- AgInTeSe (space group Cc), interstitial Lu, in the growth that favours it most: ML-r2SCAN+rVV10 with HSE06 band edges (remark: further charges may be stable) formation energy with Fermi level in mid gap 2.82 eV